Estimated by a model fitted to DFT

Q: What does estimated r2SCAN+rVV10 give for P42/n Zr3Si(110) on P21/c La2Si2O7(011) (remark: this method failed a lab check: work of separation)?
A: The ideal work of separation is 1.69 J/m2.

Task: estimate the estimated r2SCAN+rVV10 result for the Na₃Sb(0001)/Al₄CO₄(110) interface.
Answer: ideal work of separation 1.1 J/m2

Q: What does estimated r2SCAN+rVV10 give for the Ru(101̄1)/CaGeN₂(110) interface (remark: this method failed a lab check: work of separation)?
A: The ideal work of separation is 2.5 J/m2.

Task: estimate the estimated r2SCAN+rVV10 result for the YAg(100)/V₃Sb(111) interface.
Answer: ideal work of separation 3.07 J/m2